Q: What does ML-r2SCAN+rVV10 with HSE06 band edges give for the Ga (010)/1L-SnSe junction (remark: this method failed a lab check)?
A: The n-type SBH is 0.7 eV.

Task: estimate the ML-r2SCAN result for Rb6Cd2Re2B6O21 (P-1).
Answer: hole effective mass 16 m0

Q: What does ML-HSE06 give for In5As3Se3 (P31m)?
A: The predicted energy band gap is 0.9 eV.

Task: estimate the ML-r2SCAN+rVV10 result for non-crystalline SiO₂–Ga₂O₃–La₂O₃ (67.5 mol% SiO₂, 27.8 mol% Ga₂O₃, 4.6 mol% La₂O₃) (remark: a learned potential made the glass).
Answer: density (d) 3.5 g/cm³